compound & functional & remark & interfacial work of separation [J m-2] \\
\hline
Bi$_{2}$O$_{2}$Te(103)/LaRu$_{2}$(111) & ML-r2SCAN+rVV10 & this method failed a lab check & 2.17 \\